Rough figures, taken from calculations and perturbed at random

[approximate HSE06] low quartz (SiO2), substitutional C on the O sublattice paired with a F atom occupying an O site (remark: C_O–F_O(+1) has rearranged away from the named sites; C_O–F_O(0) has rearranged away from the named sites): (+1/0) level measured from the valence band maximum = 1.04 eV
[approximate HSE06] wurtzite AlN, Mg_Al substitutional defect with Ge occupying one Al site as its nearest neighbour: energy lowering upon pairing, Ge_Al(+1) + Mg_Al(0) → Ge_Al–Mg_Al(+1) = 0.11 eV